{"compound": "C8H12N6NiO6", "space_group": "No. 14", "method": "ML-r2SCAN+rVV10", "shear modulus [GPa]": 10.1}
{"compound": "Pt3Sc", "space_group": "No. 59", "method": "ML-r²SCAN", "shear modulus [GPa]": 73}